Calculated results with some random noise added

When the H_i-Cl_O associate in m-zirconia is calculated with approximate HSE, the E_CBM - E(+4/+2) is 4.85 eV.